Learned estimates of DFT results for materials that may not exist (not first-principles results):

Compound & Symmetry & System & Method & Remark & Result \\
\hline
tin(IV) oxide & P4_2/mnm, tetragonal & Nb_Sn & ML-DFT-HSE06 & further charges may be stable & transition level above valence band (0/-1) 3.52 eV \\
La3Co3Sb2As4 & P-3m1, trigonal & (0001) surface & ML-DFT-r2SCAN & - & work function 4.78 eV \\
K2Sr3Br8 & C2/m & - & ML-r2SCAN+rVV10 & - & hole mass 7.2 m_e \\
MgCu3Ni3AgBi4 & P6_3/mmc, hexagonal & - & ML-DFT-r2SCAN & - & estimated band gap 0.00 eV \\
La3Ir4Sn4 & I-43m, cubic & neutral V_La, La-rich limit & ML-DFT-r2SCAN & - & defect formation energy 3.86 eV \\
I-42m Cu2ZnSiTe4(110)/Fm-3m BaO(100) stack & - & - & ML-r2SCAN+rVV10 with HSE06 band edges & - & valence offset (film less substrate) 0.96 eV \\
BiMn2O4 & C2, monoclinic & - & ML-r2SCAN+U & - & hole mass 2.59 m_e \\
Cs6CdTl6Sn6 & R-3, rhombohedral & - & ML-DFT-r2SCAN & - & shear modulus 6.3 GPa \\
ScVMo2O8 & P-3m1, trigonal & - & ML-DFT-HSE06 & - & estimated band gap 1.98 eV \\
ScIrPtGa & Pmmm, orthorhombic & (1 1 3) surface & ML-DFT-r2SCAN & - & work function 4.35 eV \\
Sr3Ca9Ti2Se16 & Fm-3, cubic & - & ML-r2SCAN+rVV10 & without LO-TO splitting & top optical phonon 278 cm-1 \\
amorphous Ge38Si31Ta31 & - & - & ML-r2SCAN+rVV10 & a learned potential made the glass & density 9.01 g/cm³ \\
Ge–As–S glass (29 at.% Ge, 42 at.% As and 29 at.% S) & - & - & ML-r2SCAN with HSE06's shift & a learned potential made the glass; this method failed a lab check & estimated Tauc gap 0.99 eV \\
NaInAl2Te4 & Pmm2, orthorhombic & (0 0 1) surface, from the bulk band edges & ML-DFT-HSE06 & - & ionization energy 4.18 eV \\
SiYAlOx glass (Si:Y:Al = 53:38:9) & - & - & ML-DFT-r2SCAN & a learned potential made the glass & formation energy -3.28 eV/atom \\
Pm-3m KMgH3(100) with a P4/mmm TiAlN2(001) [rock salt (100)] overlayer & - & - & ML-r2SCAN+rVV10 & this method failed a lab check & work of separation 0.70 J/m² \\